Estimated by a model fitted to DFT

| Crystal | Symmetry | System | Method | Result |
|---|---|---|---|---|
| monoclinic ZrO2 | - | potassium substituting for zirconium paired with an oxygen interstitial | ML-predicted HSE06 | pair binding energy for a Fermi level at mid-gap 0.56 eV |
| silicon | - | single N interstitial and Zn at a site normally held by Si side by side | ML-predicted HSE06 | binding energy (positive if they attract) (Zn_Si(0) + N_i(+1) → Zn_Si–N_i(+1)) 1.51 eV |
| InGaZnO4 | P2/m | 1NN complex of Cd at a site normally held by In with the Sn-on-Ga substitution, an ordered alloy | estimated HSE06 | binding energy, neutral complex from neutral partners 2.75 eV |
| hafnon, HfSiO4 | - | Cd_Si-Ti_Hf complex | ML-predicted HSE06 | reaction energy gain for Cd_Si(0) + Ti_Hf(0) → Cd_Si–Ti_Hf(0) 0.68 eV |
| CuAu-I ordered InGaAs2 | - | Ge on the In site paired with a Ta_In substitution, an ordered alloy | ML-estimated HSE06 | pair binding energy at total charge +3 -0.53 eV |
| bixbyite In2O3 | - | Se_O-Y_In complex | ML-estimated HSE06 | association energy for Se_O(+6) + Y_In(0) → Se_O–Y_In(+6) 0.08 eV |
| diamond | - | In on the C site paired with an extra, interstitial O atom | ML-HSE06 | binding energy of the +1 complex 2.77 eV |
| rutile SnO2 | P42/mnm | In on the Sn sublattice next to one Hf atom in place of a host Sn atom | ML-predicted HSE06 | association energy for Hf_Sn(0) + In_Sn(+1) → Hf_Sn–In_Sn(+1) 0.31 eV |
| 4H-SiC | P63mc | Sr-on-Si substitution in the first coordination shell of one Mg atom in place of a host Si atom | estimated HSE06 | binding energy for Mg_Si(-2) + Sr_Si(-2) → Mg_Si–Sr_Si(-4) -1.55 eV |
| sphalerite ZnTe | - | Se_Te substitution beside Na at a Zn site | ML-HSE06 | binding energy at E_F = mid-gap 0.37 eV |
| alpha-alumina | - | vanadium at an interstitial site paired with a lanthanum dopant on an aluminum site | surrogate HSE06 hybrid DFT | binding energy (positive if they attract) (La_Al(0) + vanadium_i(0) → La_Al–vanadium_i(0)) 0.55 eV |
| monoclinic HfO2 | - | complex of one Cu atom in an interstitial position and an extra F atom between lattice sites at nearest-neighbour separation | ML-predicted HSE06 | binding energy (Fermi level at mid-gap) 0.64 eV |